# ML estimates for materials that may not exist (not simulated directly)

| Crystal | Space group | Functional | Result |
|---|---|---|---|
| O6 Sc1 Sr2 Zn1 | P21/c | ML-r²SCAN | maximum plasma frequency 1.84 eV |
| Mn3 Nb2 Ti1 | P4/mmm | ML-r²SCAN | bulk modulus under hydrostatic loading 210 GPa |